These calculated values have been blurred a little, so none is exact.

Method: approximate r2SCAN+rVV10; property: work of separation; structure: Ge (100) with a TaRu (101) overlayer (remark: this method failed a lab check: work of separation); value: about 2.93 J/m².
The value we adopt for the approximate r2SCAN+rVV10 work of separation of Cr(110) on YVO4(100) (zircon structure) (remark: this method failed a lab check: a work of adhesion's change between two substrates) is 1.54 J/m².
This section concerns the Ti-ended Ti2GaC (0001)/Ag (111) interface, whose work of separation in approximate r2SCAN+rVV10 is 3.5 J/m².
With the approximate r2SCAN+rVV10 functional, the work of separation for SiC (100) (F-43m) with a PtGeSe (010) overlayer works out to about 3.12 J/m².
We report the approximate r2SCAN+rVV10 work of separation for R-3m PtCoO2(0001) on P63/mmc Ti2AlC(0001) as 7.6 J/m².
For the work of separation for the B-ended W2B (001)/Au (001) interface, the approximate r2SCAN+rVV10 value is about 3.04 J/m².
